The following values are all machine-learning estimates of the named functional's results, rather than calculations or measurements. Some random noise has been added.

Method: ML-estimated r2SCAN; property: interfacial work of separation; structure: the TiAl(101)/Ti2N(101) (anti-rutile structure) stack with 7.0 atoms/nm² of Ti between the layers (remark: not checked against measurements); value: about 3.5 J/m².
Entry for the Sn(100)/Ta-ended aluminium diboride-type TaB2(0001) junction incorporating 0.80 ML of O (remark: this method has passed no lab check, and failed one on pairs that react): ML-estimated r2SCAN+rVV10 relaxed adhesion energy (work per area to split the interface, minimized over which surface keeps the impurity) = 0.76 J/m2.
Note on Sn occupying one Si site at the Pt3Ga/Si(001) interface (remark: an idealized interface): segregation energy (minimum dopant energy over interface sites minus its energy within the semiconductor) with ML-estimated r2SCAN is about -0.3 eV.
We consider As substituting for Si placed at the amorphous Mg0.8Al0.2O1.1-on-Si(001) interface (remark: an idealized interface; a learned potential made the glass), for which the ML-estimated r2SCAN dopant segregation energy (positive if the dopant prefers the semiconductor interior to every interface site) is about -0.8 eV.
In ML-estimated r2SCAN, the energy of segregation (dopant at the optimal interface site minus dopant in the semiconductor) associated with a single Zn interstitial at the interface between Mo3Si and Ge(111) (remark: an idealized interface) is -2.3 eV.
For the segregation energy per dopant atom of substitutional Sn on the Ge site at the junction of TiCu2Al and Ge(111) (remark: an idealized interface), ML-estimated r2SCAN yields about 0.24 eV.
The ML-estimated HSE06 binding energy (cost of moving the two defects far apart, all species neutral) for one Sc atom in an interstitial position in the first coordination shell of a single Pt atom replacing Zr in Hf0.5Zr0.5O2 in hafnia's polar orthorhombic form, with Hf and Zr in alternate (001) planes is 6.75 eV.
